Machine-learning estimates, not calculations

TiSi₂(021) [Cmcm] on top of Ba₂NF(01-12) [R-3m] was studied in estimated r2SCAN+rVV10 (remark: this method failed a lab check: work of separation), where its interfacial work of separation equals 0.74 J m-2.
Within estimated r2SCAN+rVV10, Co(111) [Fm-3m] on top of CoGa₃(100) [P4₂/mnm] is found to have an interfacial work of separation of 3.14 J m-2.
Re(0001) [P6₃/mmc] on top of PrHg(111) [Pm-3m] was studied in estimated r2SCAN+rVV10, where its interfacial work of separation equals 2.86 J m-2.
Within estimated r2SCAN+rVV10, LaCuOSe(101) [P4/nmm] on top of KH(100) [Fm-3m] is found to have an interfacial work of separation of 0.65 J m-2.
Within estimated r2SCAN+rVV10, RuAl(111) [Pm-3m] on top of LiPb(10-11) [R-3m] is found to have an interfacial work of separation of 2.94 J m-2.
CoB(001) [Pnma] on top of CaCl₂(010) [Pnnm] was studied in estimated r2SCAN+rVV10 (remark: this method failed a lab check: work of separation), where its interfacial work of separation equals 0.64 J m-2.
Within estimated r2SCAN+rVV10, I4/mmm In(001) on Pnma Pt2Ge3(201) is found to have an interfacial work of separation of 1.67 J m-2.
Within estimated r2SCAN+rVV10, SrPd₂(111) [Fd-3m] on top of NbSi₂(0001) [P6₂22] is found to have an interfacial work of separation of 2.4 J m-2.
Cmmm BiTi8O7(010) on Fm-3m VH2(111) was studied in estimated r2SCAN+rVV10, where its interfacial work of separation equals 1.67 J m-2.
Within estimated r2SCAN+rVV10, Pm-3m SmRh(110) on Pm-3m HoRh(110) is found to have an interfacial work of separation of 3.22 J m-2.
Within estimated r2SCAN+rVV10, Bi(0001) [R-3m] on top of K₂PtCl₆(111) [Fm-3m] (remark: this method failed a lab check: work of separation) is found to have an interfacial work of separation of 0.32 J m-2.
GaSe(0001) [P-6m2] on top of Rb₂Se₃(110) [Cmc2₁] was studied in estimated r2SCAN+rVV10, where its interfacial work of separation equals 0.23 J m-2.
Within estimated r2SCAN+rVV10, Ni₂Si(100) [Pnma] on top of Ca₃V₂O₈(100) [C2/m] (remark: this method failed a lab check: work of separation) is found to have an interfacial work of separation of 1.27 J m-2.
PaIr₃(100) [Pm-3m] on top of PrMg(110) [Pm-3m] was studied in estimated r2SCAN+rVV10, where its interfacial work of separation equals 4.11 J m-2.
Within estimated r2SCAN+rVV10, MgCl₂(0001) [P-3m1] on top of YVO₄(100) [I4₁/amd] is found to have an interfacial work of separation of 0.26 J m-2.
Co(0001) on ZnWO₄(010) (wolframite type) was studied in estimated r2SCAN+rVV10 (remark: this method failed a lab check: a work of adhesion's change between two substrates), where its interfacial work of separation equals 1.04 J m-2.
Cs(110) [Im-3m] on top of Hf₃Ge₂(110) [P4/mbm] was studied in estimated r2SCAN+rVV10, where its interfacial work of separation equals 0.91 J m-2.
Cmc21 WP2(010) on I4/mcm Mo5Si3(100) was studied in estimated r2SCAN+rVV10, where its interfacial work of separation equals 3.47 J m-2.
Na(110) on LaInO₃(001) (orthorhombic perovskite type) was studied in estimated r2SCAN+rVV10 (remark: this method failed a lab check: a work of adhesion's change between two substrates), where its interfacial work of separation equals 1.16 J m-2.
Within estimated r2SCAN+rVV10, Pm-3m ThRh3(111) on Fddd TiSi2(010) is found to have an interfacial work of separation of 4 J m-2.
P-6m2 LiPd(10-11) on Pm-3m TiRe(110) was studied in estimated r2SCAN+rVV10, where its interfacial work of separation equals 3.32 J m-2.
Within estimated r2SCAN+rVV10, Sr(001) on KBr(110) (rock salt type) (remark: this method failed a lab check: a work of adhesion's change between two substrates) is found to have an interfacial work of separation of 0.29 J m-2.
P4/mmm TiAlN2(001) [rock salt (100)] on Pm-3m ThRh3(111) was studied in estimated r2SCAN+rVV10, where its interfacial work of separation equals 2.92 J m-2.
P63/mmc Ta3AlC2(0001) on Fm-3m PbF2(111) was studied in estimated r2SCAN+rVV10 (remark: this method failed a lab check: work of separation), where its interfacial work of separation equals 1.63 J m-2.